Machine-learning estimates, not calculations

- ZrSiO4 [I41/amd], Ta_Zr substitutional defect next to a single Cu interstitial: ML-HSE06 reaction energy gain for Ta_Zr(+1) + Cu_i(+2) → Ta_Zr–Cu_i(+3) -0.6 eV
- β-Ga2O3, nearest-neighbor pair of a Ti_Ga substitution and manganese at a gallium site: ML-estimated HSE06 stabilization energy of the pair in Mn_Ga(-1) + Ti_Ga(+1) → Mn_Ga–Ti_Ga(0) 0.55 eV
- rutile TiO2, Nb_Ti substitution next to a Si_Ti substitution: ML-estimated HSE06 binding energy (positive if they attract) (Nb_Ti(+1) + Si_Ti(+1) → Nb_Ti–Si_Ti(+2)) 0.01 eV
- c-Si, O substituting for Si next to the Cr interstitial: estimated HSE06 binding energy (positive if they attract) (O_Si(0) + Cr_i(+1) → O_Si–Cr_i(+1)) 1.35 eV
- α-SnO [P4/nmm], Si_O substitutional defect and a single Be atom replacing Sn side by side: estimated HSE06 binding energy with pair and constituents neutral 1.8 eV
- rhombohedral LaAlO3 [R-3c], Mn occupying one La site as a nearest neighbour of the Ca_La substitutional defect: ML-HSE06 charge-conserving binding energy for Ca_La(-1) + Mn_La(-2) → Ca_La–Mn_La(-3) -0.15 eV
- monoclinic HfO2 [P21/c], Br_O-Nb_Hf complex: ML-HSE06 equilibrium binding energy at the host's own trapped hole's level -0.53 eV
- 3C-SiC [F-43m], O occupying one C site as a nearest neighbour of a single Be atom replacing Si: ML-HSE06 complex binding energy with E_F at the valence band's top 1.84 eV
- beta-Si3N4, Be at a site normally held by Si next to O on the N sublattice: surrogate HSE06 binding energy for Be_Si(-2) + O_N(+1) → Be_Si–O_N(-1) 2.6 eV
- cubic Sc2O3, single Fe atom replacing Sc directly beside substitutional As on the O site: surrogate HSE06 reaction energy gain for As_O(+4) + Fe_Sc(0) → As_O–Fe_Sc(+4) 1.82 eV
- sphalerite (ZnS), extra, interstitial Cr atom beside substitutional Si on the Zn sublattice: ML-predicted HSE06 stabilization energy of the pair in Si_Zn(0) + Cr_i(0) → Si_Zn–Cr_i(0) 1.05 eV
- corundum (Al2O3), nearest-neighbor pair of a Mn interstitial and Sc replacing an Al atom: ML-predicted HSE06 complex binding energy, Sc_Al(0) + Mn_i(+2) → Sc_Al–Mn_i(+2) 0.27 eV